# Approximate values from a learned model for materials that may not exist (not simulated directly)

As₂Ba₂Ga₂Mo₈Se₂₁ in #7; ML-r2SCAN shifted to the HSE06 gap; predicted energy difference ΔE (absorption onset minus band gap): 0.152 eV